Neural-network predictions for known or invented materials:

Q: What does ML-r2SCAN+rVV10 with HSE06 band edges give for zirconium triselenide (001)/copper gallium sulfide (110), lattice match 2?
A: The valence offset (film less substrate) is -0.13 eV.

Q: What does ML-r2SCAN+rVV10 with HSE06 band edges give for Fm-3m K2Pt(110) on F-43m ZnS(110)?
A: The valence offset (film less substrate) is 0.79 eV.

Task: estimate the ML-r2SCAN+rVV10 with HSE06 band edges result for Ba2NF(0001)/hexagonal silicon nitride (0001).
Answer: valence offset (film less substrate) 1.53 eV

Q: What does ML-r2SCAN+rVV10 with HSE06 band edges give for Cu2CdSiTe4(110)/dysprosium oxytelluride (103) (remark: 4f levels left out)?
A: The valence offset (film less substrate) is 0.17 eV.